Predictions of a model fitted to DFT for known or invented materials (not calculations):

compound  space group  method  effective mass of holes [mₑ]
monoclinic Sr2SbScO6  -  ML-r²SCAN  3.0
LuNbO4  P2_1/c  ML-r²SCAN  3.0